{"compound": "Pd5AgZn3NbSc2", "space_group": "I4, no. 79", "system": "(1 0 0)-oriented surface", "method": "ML-RPBE", "adsorption energy of H by RPBE [eV]": -0.40}
{"compound": "melt-quenched amorphous silicon niobium lanthanum aluminum oxide (Nb/(Si+Nb+La+Al) = 0.22, La/(Si+Nb+La+Al) = 0.19, Al/(Si+Nb+La+Al) = 0.12)", "method": "ML-DFT-r2SCAN", "remark": "a learned potential made the glass", "static dielectric constant": 10.5}
{"compound": "monolayer Sb2Te3 on HfO(100)", "method": "ML-r2SCAN+rVV10 with HSE06 band edges", "remark": "this method failed a lab check", "electron barrier [eV]": -0.31}
{"compound": "Ca2SeTe", "space_group": "P4/nmm, no. 129", "method": "ML-DFT-HSE06", "electronic permittivity": 5.49}
{"compound": "zinc copper oxide (ZnCu3O4)", "space_group": "Ama2, no. 40", "method": "ML-PBEsol+U", "static dielectric constant": 11.3}
{"compound": "zinc beryllium telluride (ZnBe2Te3)", "space_group": "P6_3mc, no. 186", "method": "ML-r2SCAN+rVV10", "formation energy [eV/atom]": -0.45}
{"compound": "cesium magnesium zinc fluoride (CsMg2Zn3F11)", "space_group": "Pnma, no. 62", "method": "ML-HSE06+D3", "estimated band gap [eV]": 7.05}
{"compound": "amorphous Si54La46 oxide", "method": "ML-r2SCAN with HSE06's shift", "remark": "a learned potential made the glass; this method failed a lab check", "estimated Tauc gap [eV]": 6.34}
{"compound": "iron nickel germanide (FeNi9Ge2)", "space_group": "P4/mmm, no. 123", "system": "(1 1 2)-oriented surface", "method": "ML-DFT-r2SCAN", "work function [eV]": 4.91}
{"compound": "WBa3O5Br2", "space_group": "F-43m, no. 216", "method": "ML-DFT-r2SCAN", "remark": "without LO-TO splitting", "highest zone-center phonon frequency [cm-1]": 888}
{"compound": "Ge3As2Te6 homobilayer", "method": "ML-r2SCAN+rVV10", "remark": "this method failed a lab check", "work of separation [J/m²]": 0.349}
{"compound": "ZnBeSn2N4", "space_group": "I-4", "method": "ML-DFT-r2SCAN", "shear modulus [GPa]": 85}
{"compound": "AlF3(01-12) with a Mo5Si3(101) overlayer", "method": "ML-r2SCAN+rVV10", "remark": "this method failed a lab check", "work of separation [J/m²]": 0.70}
{"compound": "Cu2CrH2F8", "space_group": "C2/m", "method": "ML-DFT-HSE06", "electronic permittivity": 2.33}
{"compound": "sodium palladium plutonium oxide (NaPd6PuO8)", "space_group": "Pm-3, no. 200", "method": "ML-DFT-r2SCAN", "phonon-limited resistivity at 300 K [μΩ cm]": 31.1}
{"compound": "Ba3YCu4Pt16", "space_group": "P4/mnc", "method": "ML-DFT-r2SCAN", "estimated band gap [eV]": 0.00}